According to ML-r2SCAN, Y2ScAlO6 (P21/c) (temperature: 300) has a κL (avg., isotopically pure, 300 K, r2SCAN-BTE) of 7 W/(m·K).

According to ML-r2SCAN+rVV10, La2NiSnS6 (P-1) (at T = 300 K) has a lattice thermal conductivity without isotope scattering of 1.7 W/(m·K).

At the ML-r2SCAN+rVV10 level, chalcopyrite BeGeP2 shows a κL (avg., isotopically pure, 300 K, r2SCAN-BTE) of 80 W/(m·K).

At the ML-r2SCAN level, NaCu2Ag2P2Se7 (Pmn2_1) (at T = 300 K) shows a lattice thermal conductivity without isotope scattering of 0.4 W/(m·K).

At the ML-r2SCAN level, Cs2TaF7 (C2/c) shows a κL (avg., isotopically pure, 300 K, r2SCAN-BTE) of 0.5 W/(m·K).

According to ML-r2SCAN+U, DyNiPtO4 (P2_1/c) (at T = 300 K) has a lattice thermal conductivity without isotope scattering of 6 W/(m·K).

According to ML-r2SCAN+rVV10, Ag2HgSiS4 (I-42m) (at T = 300 K) has a lattice thermal conductivity without isotope scattering of 0.4 W/(m·K).

At the ML-r2SCAN level, SrCaAl2P2O2 (Pc) (at T = 300 K) shows a lattice thermal conductivity without isotope scattering of 6 W/(m·K).

At the ML-r2SCAN+rVV10 level, Al2Te2Se (Cc) (at 300 K) shows a lattice thermal conductivity without isotope scattering of 4 W/(m·K).

At the ML-r2SCAN level, columbite calcium metaniobate shows a κL (avg., isotopically pure, 300 K, r2SCAN-BTE) of 4 W/(m·K).

At the ML-r2SCAN+rVV10 level, CdIn2SiAs4 (I-42m) (at 300 K) shows a lattice thermal conductivity without isotope scattering of 9 W/(m·K).

According to ML-r2SCAN+rVV10, AgInTeSe (Cc) (at T = 300 K) has a lattice thermal conductivity without isotope scattering of 0.9 W/(m·K).